Hf$_{4}$C$_{2}$AlP [P$\bar{6}$m2] was studied in ML-DFT (r2SCAN), where its minimum Drude plasma frequency over polarization directions equals 1.95 eV.

Within ML-DFT (r2SCAN), ZrCo$_{6}$Zn$_{5}$ [Cmmm] is found to have a minimum Drude plasma frequency over polarization directions of 2.24 eV.

CaCoSn5Au [Pm] was studied in ML-DFT (r2SCAN), where its minimum Drude plasma frequency over polarization directions equals 3.03 eV.

Sb$_{4}$Pd$_{2}$AuGa [R$\bar{3}$m] was studied in ML-DFT (r2SCAN), where its minimum Drude plasma frequency over polarization directions equals 5.40 eV.

Within ML-DFT (r2SCAN), LaYNi8Sn4 [I422] is found to have a minimum Drude plasma frequency over polarization directions of 2.65 eV.

Y$_{3}$Zn$_{10}$Ga$_{2}$O$_{3}$ [P1] was studied in ML-DFT (r2SCAN), where its minimum Drude plasma frequency over polarization directions equals 1.95 eV.

Within ML-DFT (r2SCAN), Hf$_{3}$Mn$_{5}$Fe$_{11}$ [R$\bar{3}$m] is found to have a minimum Drude plasma frequency over polarization directions of 2.17 eV.

Within ML-DFT (r2SCAN), V$_{3}$GaCu$_{2}$Pt [P3m1] is found to have a minimum Drude plasma frequency over polarization directions of 2.03 eV.

TaV3Cu4 [Pmmm] was studied in ML-DFT (r2SCAN), where its minimum Drude plasma frequency over polarization directions equals 2.96 eV.

Within ML-DFT (r2SCAN), LaRuZn4 [Cmmm] is found to have a minimum Drude plasma frequency over polarization directions of 2.98 eV.

Ca$_{4}$La$_{2}$Sc$_{3}$N$_{3}$ [Pnma] was studied in ML-r2SCAN+rVV10, where its minimum Drude plasma frequency over polarization directions equals 1.01 eV.

Within ML-DFT (r2SCAN), CaPdP [P4$_{2}$/mmc] is found to have a minimum Drude plasma frequency over polarization directions of 2.09 eV.

Hf$_{6}$NiP$_{2}$ [P$\bar{6}$2m] was studied in ML-DFT (r2SCAN), where its minimum Drude plasma frequency over polarization directions equals 2.03 eV.

Within ML-DFT (r2SCAN), Zn10Cu2Si5Ru [Cmmm] is found to have a minimum Drude plasma frequency over polarization directions of 2.38 eV.

Within ML-DFT (r2SCAN), La$_{2}$YZrAs$_{4}$ [P2/m] is found to have a minimum Drude plasma frequency over polarization directions of 3.52 eV.

Ta$_{3}$Ru$_{5}$ [Pbam] was studied in ML-DFT (r2SCAN), where its minimum Drude plasma frequency over polarization directions equals 2.77 eV.

Ba$_{4}$PtAu$_{8}$O$_{3}$ [Cmcm] was studied in ML-DFT (r2SCAN), where its minimum Drude plasma frequency over polarization directions equals 1.15 eV.

Within ML-DFT (r2SCAN), Y$_{12}$Zn$_{3}$Co$_{2}$Ni$_{12}$Pd$_{11}$ [Fddd] is found to have a minimum Drude plasma frequency over polarization directions of 2.15 eV.

MgCo$_{2}$Sb [P4/mmm] was studied in ML-DFT (r2SCAN), where its minimum Drude plasma frequency over polarization directions equals 3.78 eV.

TiGe3 [Cmcm] was studied in ML-DFT (r2SCAN), where its minimum Drude plasma frequency over polarization directions equals 2.43 eV.

AsCu$_{2}$Al$_{2}$ [I4/mmm] was studied in ML-DFT (r2SCAN), where its minimum Drude plasma frequency over polarization directions equals 4.54 eV.

Sr$_{2}$ZnAl$_{3}$ [Cm] was studied in ML-DFT (r2SCAN), where its minimum Drude plasma frequency over polarization directions equals 2.83 eV.

Li$_{3}$CeZr$_{2}$S$_{6}$ [C2/m] was studied in ML-r2SCAN+rVV10, where its minimum Drude plasma frequency over polarization directions equals 1.33 eV.

GaGeTe3 [Cmc21] was studied in ML-r2SCAN+rVV10, where its minimum Drude plasma frequency over polarization directions equals 1.63 eV.